# Surrogate-model predictions for possibly hypothetical materials

We ran ML-r2SCAN meta-GGA on C40Sr24Te2 (P-1) and found that its r2SCAN E_g w/o SOC is 1.4 eV.
We ran ML-r2SCAN meta-GGA on the La-Fe-Al compound La5Fe2Al3 (Cmcm) and found that its solar absorptance of an opaque sample is 41 %.